Estimates, from a fitted model

# ML-estimated melting point [kelvins]; ML-estimated heat of formation [eV/atom]; ML-estimated bulk modulus [GPa]
MgInPt | 1353, -0.63, 99
KZn4Sb2H2N7 | 1021, -0.08, 68
AuBiO3 | 1135, -0.69, 90
Cr5Pb3 (I4/mcm, #140) | 1222, 0.17, 72
Gd5Y11O24 | 2533, -3.89, 140
Na3EuI6 | 778, -1.48, 13.9
antimonyl iodide (SbOI) (Pnma, #62) | 739, -0.93, 24.6
Rb3SmCl6 | 1065, -2.41, 15.6